A machine-learned model estimated all of the following values to approximate the stated functional; they are not calculations or measurements. Some random noise has been added.

Q: What is the surrogate DFT (r2SCAN) interfacial work of separation (both surfaces relaxed, impurity retained by the one that binds it more strongly) for Cr(110) in contact with LaOBr(001) (matlockite type) across an interface containing an amount of C equivalent to 0.56 ML (remark: not checked against measurements)? A: 0.1 J/m².
The surrogate r²SCAN+rVV10 functional places the impurity-modified work of separation for In(101) bonded to NbB(010) (CrB type) with P at 0.25 monolayer coverage in between (remark: this method has passed no lab check, and failed one on pairs that react) at 1.78 J/m².
Surrogate hybrid DFT (HSE06) E<sub>b</sub> for neutral pair from neutral constituents (positive means attraction) for the complex formed by manganese in an interstitial position and zinc in an interstitial position in β-trisilicon tetranitride: about 1.8 eV.
Applied to an interface holding an amount of Zr equivalent to 0.89 ML between La(111) and Ti₂N(101) (anti-rutile type) (remark: this method has passed no lab check, and failed one on pairs that react), surrogate r²SCAN+rVV10 gives the separation energy per unit area (after relaxation, impurity kept on the side that minimizes the energy) as 2.6 J/m².
With exchange and correlation described by surrogate DFT (r2SCAN), the separation energy per unit area (after relaxation, impurity kept on the side that minimizes the energy) for Rh(111) on MgO(110) (rock salt type) with an amount of H equivalent to 0.20 ML between them (remark: not checked against measurements) is 1.66 J/m².
When a single Ru interstitial at the buried interface of a-Y₂O₃-covered Si(001) (remark: an idealized interface; a learned potential made the glass) is treated with surrogate DFT (r2SCAN), the interfacial segregation energy (energy at the preferred interface site, taking the semiconductor interior as zero) is about -0.3 eV.
The short answer is that the surrogate r²SCAN+rVV10 relaxed separation energy per unit area for the In(101)/Ti₅Si₃(101̄0) (Mn5Si3 type) boundary decorated with a sheet density of 1.4e15 H atoms per cm² (remark: this method has passed no lab check, and failed one on pairs that react) is 0.8 J/m².
